Estimates for ideal, clean interfaces

Compound & Method & Work of separation [J/m²] \\
\hline
tetragonal CoSn$_2$(100) on top of tetragonal Hf$_2$Si(101) & ML-r2SCAN+rVV10 & 2.5 \\
orthorhombic La$_2$TiO$_5$(001) on top of cubic ScPtSb(110) & ML-r2SCAN+rVV10 & 1.5 \\